ML estimates for materials that may not exist.

Compound, Space group, Functional, Result
W2CoPd3, Cmmm, ML-r2SCAN, intraband plasma frequency 3.89 eV
Zn2RhIn, Cm, ML-r2SCAN+rVV10, intraband plasma frequency 5.53 eV
Y2CoIrAl, Imm2, ML-r2SCAN, intraband plasma frequency 3.08 eV
LuPt, Pmma, "ML-r2SCAN, from the Fermi surface", mean plasma frequency 5.25 eV
CaMn3Ga4O12, Im-3, ML-r2SCAN+U, intraband plasma frequency 1.17 eV
WFe2Pt, I-4m2, ML-r2SCAN, intraband plasma frequency 4.38 eV
Hf8Ge3PSb4, R-3m, ML-r2SCAN+rVV10, intraband plasma frequency 3.35 eV
Sc2MoZn3, P63/mmc, ML-r2SCAN, intraband plasma frequency 3.20 eV
ZrSc5Pt6, Immm, ML-r2SCAN, intraband plasma frequency 5.82 eV
Li2HfMg6Ni3, P-1, ML-r2SCAN, intraband plasma frequency 3.33 eV
ZrYPt, I4mm, ML-r2SCAN, intraband plasma frequency 4.01 eV
Li2Sc2TiAlPt2, P4/mmm, ML-r2SCAN, intraband plasma frequency 2.54 eV
MnCoSn, P4/nmm, ML-r2SCAN, intraband plasma frequency 3.97 eV
TlTaSe2, P21/c, ML-r2SCAN+rVV10, intraband plasma frequency 1.72 eV
Sr3Ag4Al4, Immm, ML-r2SCAN, intraband plasma frequency 4.17 eV
Sr2Ir3InSn4, P-4m2, ML-r2SCAN, intraband plasma frequency 4.02 eV